# Surrogate-model predictions for materials that may not exist (not calculations)

- GaAs/InGaAs (In fraction 0.9375) on a (001) InAs substrate: ML-HSE06+SOC (remark: this method failed a lab check) valence-band edge of GaAs above that of In₀.₉₃₇₅Ga₀.₀₆₂₅As 0.31 eV
- Zn0.5Cd0.5Se/InP on InP(001): ML-HSE06+SOC (remark: this method failed a lab check) valence-band edge of Zn₀.₅Cd₀.₅Se above that of InP -0.36 eV
- In₀.₃₇₅Ga₀.₆₂₅As₀.₃₇₅Sb₀.₆₂₅/In₀.₁₂₅Al₀.₈₇₅As₀.₁₂₅Sb₀.₈₇₅ on a (001) GaSb substrate: ML-HSE06+SOC (remark: this method failed a lab check) valence-band edge of In₀.₃₇₅Ga₀.₆₂₅As₀.₃₇₅Sb₀.₆₂₅ above that of In₀.₁₂₅Al₀.₈₇₅As₀.₁₂₅Sb₀.₈₇₅ 0.27 eV
- AlGaSb (Al fraction 0.1875)/In₀.₈₁₂₅Al₀.₁₈₇₅As₀.₉₃₇₅P₀.₀₆₂₅ on a (001) GaAs substrate: ML-HSE06+SOC (remark: this method failed a lab check) valence-band edge of Al₀.₁₈₇₅Ga₀.₈₁₂₅Sb above that of In₀.₈₁₂₅Al₀.₁₈₇₅As₀.₉₃₇₅P₀.₀₆₂₅ 0.93 eV